Estimates only: a machine-learned model predicted what each named method would give, and no value below is a calculation or measurement. Some random noise has been added.

The estimated r2SCAN meta-GGA interface segregation energy (lowest-energy interface site minus semiconductor bulk site) for the Na interstitial located at the Ge(110)/Ti boundary (remark: an idealized interface) is about -0.8 eV.
For Au(001) on ScB2(10-11) (aluminium diboride type) with Cl impurities at 5.7e14 cm⁻² between them (remark: this method has passed no lab check, and failed one on pairs that react), estimated r²SCAN+rVV10 gives the impurity-modified work of separation as about 0.9 J/m2.
We report the estimated HSE06 hybrid DFT E$_{b}$ (neutral pair from neutral constituents, isolated defects minus complex) for Hf on the Ge site neighboring Sr on the Si site in zinc-blende Si$_{0.5}$Ge$_{0.5}$ (ordered arrangement of the alloy atoms) as about 2.3 eV.
In the case of a defect pair of Y substituting for B and an Ag interstitial defect (Y<sub>B</sub>–Ag<sub>i</sub>) in cubic BAs, the E<sub>bind</sub> (> 0 is attractive) for neutral pair from neutral constituents from estimated HSE06 hybrid DFT is 2.06 eV.
This section concerns the Se-O pair (Se_Si–O_i) in zinc-blende Si0.5Ge0.5 (modeled as an ordered alloy), whose binding energy (energy released on pairing) for neutral pair from neutral constituents in estimated HSE06 hybrid DFT is 0.6 eV.
The relaxed work of separation that estimated r²SCAN+rVV10 assigns to the Os(0001)-on-TiO2(100) (rutile structure) interface carrying B at 10.3 atoms per nm² (remark: this method failed a lab check: a work of adhesion's change between two substrates) is about 2.2 J/m2.
Estimated r²SCAN+rVV10 relaxed separation energy per unit area for the Au(001)/Si-terminated CoSi(111) (FeSi type) interface after the addition of Mg impurities at 5.3e14 cm⁻² (remark: this method has passed no lab check, and failed one on pairs that react): 2.8 J/m2.
With exchange and correlation described by estimated r²SCAN+rVV10, the work of separation (relaxed, with the impurity staying on whichever surface gives the lower energy) for the Au(111)/MoB(112) (α-MoB type) boundary decorated with 4.3e14 F atoms per square centimetre (remark: this method has passed no lab check, and failed one on pairs that react) is about 1.4 J/m2.
The estimated HSE06 hybrid DFT sequential binding energy (energy with which the preformed neutral cluster holds one further neutral interstitial) for a vacancy with four B on neighbouring lattice sites in diamond-cubic Ge (Fd3̄m, #227) after capturing an extra Au atom between lattice sites is about 4.40 eV.
The estimated HSE06 hybrid DFT value of the complex binding energy for neutral pair from neutral constituents (energy cost of separating the pair) for Li on Si's site next to Ru on Si's site in 3C-SiC (F-43m) is 1.3 eV.
Note on Sc on Si's site next to interstitial Pt in zinc-blende SiGe (F-43m, an ordered alloy): association energy for neutral defects (energy cost of separating the pair) with estimated HSE06 hybrid DFT is 1.9 eV.
